A fitted model's guesses for materials that may not exist (not first-principles results):

formula	symmetry	theory	result
Au6Rh10Nb6Ti9Hf4	Cmmm, No. 65	ML-r2SCAN	R(650 nm) 59.7 %
Ag2Ac2Ti3O10	I4/mmm	ML-HSE06	estimated minimum direct band gap with spin-orbit coupling 3.13 eV
PdRh4Mn3	I4/mmm, No. 139	ML-r2SCAN	transport spin polarization Pt 12 %
Sr2BO3Br	P1, No. 1	ML-r²SCAN shifted to the HSE06 gap	estimated energy difference ΔE (absorption onset minus band gap) 0.734 eV
Pm-3m TiRu(111) on P-3m1 La2O2Se(0001)	-	ML-r²SCAN+rVV10	minimum interfacial distance 1.93 Å
GeCr2S4	C2/m	ML-r2SCAN	isochoric specific heat capacity (298 K) 0.518 J/g·K
Hf3FeF15	R-3c, No. 167	ML-r²SCAN+U	estimated minimum direct band gap 3.99 eV
ScS2	P-3m1, No. 164	ML-r2SCAN	net magnetization 0.016 μB per atom
ZnAgYLa	P4mm, No. 99	ML-r2SCAN	elastic stiffness constant C11 83 GPa
Au2BaGe2	I4/mmm, No. 139	ML-r2SCAN	total DOS at the Fermi energy 0.373 per eV per atom
FeRuPd2	P4mm	ML-r2SCAN	mean ε2 over 800–2500 nm (interband only, no Drude term) 76.7
RbBa4P3Te	I4/mcm	ML-r²SCAN+rVV10	conduction-band density-of-states effective mass 2.42 m0